For the model, SnV2Ti gets an ML-estimated C11 of 185 GPa. For the model, K2BaCo(PO4)2 gets an ML-estimated C11 of 100 GPa.